Predictions of a model fitted to DFT for real and hypothetical materials (not first-principles results).

Task: estimate the ML-r2SCAN result for Er2(SO4)3 (3 1 0) [#60] (remark: 4f levels left out).
Answer: ionization potential 7.62 eV

Q: What does ML-r²SCAN+rVV10 give for Zr3Cu2Sb [#63]?
A: The plasma frequency is 2.61 eV.

Q: What does ML-r²SCAN+rVV10 give for Ac3InS6 (0 0 1) [#36]?
A: The ionization potential is 5.47 eV.

Q: What does ML-r²SCAN+rVV10 give for Rh(001) on Hf-ended HfB2(0001) (aluminium diboride structure) (remark: this method failed a lab check)?
A: The work of separation is 6.29 J/m².

Q: What does ML-r²SCAN+rVV10 give for Hf2Fe3Au (11-20) [#194]?
A: The surface energy is 2.45 J/m².

Q: What does ML-r²SCAN+D3 give for a-Ga–As–Sb–S (19 at.% Ga, 39 at.% As, 10 at.% Sb and 32 at.% S) (remark: a learned potential made the glass)?
A: The estimated gap without tail states is 1.48 eV.

Task: estimate the ML-r²SCAN+rVV10 with HSE06 band edges result for a Ta2GaC(0001) (P63/mmc) contact on GdAlO3(110) (Pnma) (remark: this method failed a lab check; 4f levels left out).
Answer: electron barrier 2.72 eV

Task: estimate the ML-r²SCAN+rVV10 with HSE06 band edges result for Pd(001) on GeO2(100) (rutile structure).
Answer: electron barrier 0.01 eV

Task: estimate the ML-r²SCAN+U result for MgTiV(PO4)3 (1 0 0) [#9] (from the bulk band edges).
Answer: ionization potential 6.70 eV

Task: estimate the ML-r²SCAN+rVV10 result for MnCuZnP2 [#62].
Answer: bulk modulus 91 GPa

Q: What does ML-r²SCAN+rVV10 give for single-layer WS2 supported on TiN(100)?
A: The unrelaxed work of separation is 0.66 J/m².

Q: What does ML-r2SCAN give for CaIn7Ga9Ag14O32 [#5]?
A: The mean electron effective mass is 0.34 electron masses.

Task: estimate the ML-r2SCAN result for a (10-10) slab of zinc metasilicate (ZnSiO3) [#194].
Answer: ionization potential 6.29 eV

Q: What does ML-r2SCAN give for TiRh3 on ZnO(000-1)?
A: The interface energy is -0.38 J/m².

Q: What does ML-RPBE give for the (101) surface of YPd2Sn [Pmma]?
A: The adsorption energy of O by RPBE is -1.03 eV.

Task: estimate the ML-r2SCAN result for CoRhSn (1 1 0) [#216].
Answer: adsorption energy of H by r2SCAN -0.56 eV

Task: estimate the ML-r2SCAN result for Sr2AlSi [#40].
Answer: resistivity at 300 K 84 μΩ cm

Q: What does ML-r²SCAN+rVV10 give for a-TaHfOx (Ta:Hf = 66:34) (remark: a learned potential made the glass)?
A: The density is 8.16 g/cm³.

Q: What does ML-r²SCAN+rVV10 with HSE06 band edges give for the Cd(0001)/WO3(−101) (monoclinic tungsten trioxide structure) interface?
A: The electron barrier is 0.09 eV.

Task: estimate the ML-r²SCAN with HSE06 band edges result for Pt3In on Si(001), with segregated Te (remark: this method failed a lab check).
Answer: electron barrier 0.49 eV

Task: estimate the ML-r2SCAN result for the YGe/c-BN(110) interface.
Answer: interface energy 2.67 J/m²

Task: estimate the ML-r2SCAN result for Hf and Zr on each other's sites in HfZr7 [P-6m2] (charge: 0).
Answer: energy to exchange two nearby atoms -0.08 eV

Q: What does ML-HSE06 + SOC give for In0.1875Ga0.8125As0.25Sb0.75/Ga0.625Al0.375Sb on InP(001) (remark: this method failed a lab check)?
A: The electron barrier from the first layer into the second is 0.36 eV.

Task: estimate the ML-r²SCAN+rVV10 result for CdBrCl2 [#2].
Answer: mean electron effective mass 1.51 electron masses